Estimates, from a fitted model

The ML-estimated stiffness coefficient C44 shown by CdFe4O7 is 65 GPa.